{"formula": "Y4Co7Sn6", "sg": "Im-3m", "case": "(310) surface", "xc": "ML-DFT-r2SCAN", "*CO adsorption energy ΔE from r2SCAN [eV]": -2.5}
{"formula": "CuSn6Sr2(001) slab", "sg": "Amm2, No. 38", "xc": "ML-RPBE", "OH adsorption energy (RPBE) [eV]": -0.9}
{"formula": "CoFeMoSi2Ta(101) slab", "sg": "Pmn21, No. 31", "xc": "an ML model of the study of adsorption in HSE06+D4 (starting from r²SCAN+rVV10's structures)", "HCOO adsorption energy (HSE06+D4) [eV]": -3.0}
{"formula": "C3Cu2Hf5(0001) slab", "sg": "R-3m, No. 166", "xc": "ML-RPBE", "nitrogen adsorption energy calculated with the RPBE functional [eV]": -2.7}